crystal, space group, case, theory, remark, result
amorphous Si83N17 oxide, -, -, ML-DFT (r2SCAN), a learned potential made the glass, static dielectric constant 4.15
Li₂Ca₃Np₃AgO₁₅, R3̄, -, ML-DFT (r2SCAN), -, effective mass of electrons 14.9 m_0
Nb(110) on BeO(11−20) (wurtzite structure), -, -, ML-r2SCAN+rVV10 with HSE06 band edges, -, n-type Schottky barrier 4.72 eV
rubidium actinium selenide (RbAcSe₂), R3̄m, -, ML-DD-r2SCANH with spin-orbit coupling, -, estimated bandgap energy 3.89 eV
MnB (manganese monoboride), Cmcm, "B hopping between interstitial positions, path: the easiest", ML-r2SCAN on a learned potential's paths, -, E_m 1.66 eV
lead cerium vanadium oxide (PbCeV₂O₈), Ibam, -, ML-r2SCAN+U, without LO-TO splitting, highest optical phonon frequency at Γ 897 cm⁻¹
HfC on AlN(10-10), -, -, ML-DFT (r2SCAN), -, interface energy 2.55 J/m²
Bi₂Ge₄Te₅Se₂, Cm, -, ML-DFT (r2SCAN), -, compression modulus 24.2 GPa